ML-r2SCAN meta-GGA predicts that CaCd2As in Cmcm has an Im ε_inter at ħω = 1.25 eV of 9.8. ML-r²SCAN+rVV10 with HSE06 band edges predicts that Se on Zn's site in BeZn3Se4 in Pmn21 (in the growth that favours it most) (remark: further charges may be stable) has a ΔE_f(q = +1) with the Fermi energy at the VBM of 1.17 eV. ML-r2SCAN meta-GGA gives Ba3Si4Te2 in C2/m an atomisation energy per atom including spin-orbit effects of 4.14 eV per atom. ML-r²SCAN+rVV10 predicts that Th3IrTe2 in P4/mmm has an energy of the lowest non-ferromagnetic order relative to the ferromagnetic state of 1 meV per magnetic atom. ML-r2SCAN meta-GGA gives WTiN₂ in Pmmn, No. 59 a 66 component of the elastic stiffness tensor in Voigt notation of 209.1 GPa. ML-r²SCAN+U predicts that thortveitite-type Mn₂As₂O₇ (at 300 K) has a phonon thermal conductivity of 2.27 W/mK. ML-r²SCAN+rVV10 gives Co₅NdP₃ in Pnma, No. 62 a formation energy E_f calculated with spin–orbit coupling (SOC) of -0.75 eV per atom. ML-r2SCAN meta-GGA predicts that ZnAg₄Sr₅ in P4/mmm, No. 123 has an energy of the lowest plasmon mode of 8.5 eV. ML-r2SCAN meta-GGA predicts that VMgGe in P4/nmm, No. 129 has a Re ε_r at 633 nm wavelength of 10.0. ML-r2SCAN meta-GGA gives CuMnMg2 in I4/mmm a μ_0M_s of 0.060 T. ML-HSE06 hybrid DFT gives K₂BrCl in C2, No. 5 a predicted band gap with SOC of 5.67 eV. ML-r2SCAN meta-GGA predicts that RhIn₂Y in P4/mmm, No. 123 has an Im ε_inter at ħω = 3 eV of 11.6.